Estimated by a model fitted to DFT

polar orthorhombic hafnium(IV) oxide (space group No. 29), iron interstitial migration, q=+2
functional: surrogate HSE06
migration barrier: 2.73 eV

4H-carborundum (space group No. 186), rhenium-antimony pair (Re_C–Sb_Si)
functional: surrogate HSE06
binding energy (positive if they attract) (Fermi level at the conduction band's bottom): 0.99 eV